# A fitted model's guesses for possibly hypothetical materials (not calculations)

When Rh6Ga3SnAs2 (Pmn2_1) is calculated with ML-DFT-r2SCAN, the predicted electronic band gap is 0.00 eV.
When RuAs2 (ruthenium diarsenide) (Pnnm) is calculated with ML-r²SCANh, the predicted electronic band gap is 0.95 eV.
When FeRhIn (Cm) is calculated with ML-DFT-r2SCAN, the predicted electronic band gap is 0.00 eV.
When Na2LiHf3Ag3Se9 (P-1) is calculated with ML-DFT-r2SCAN, the predicted electronic band gap is 1.27 eV.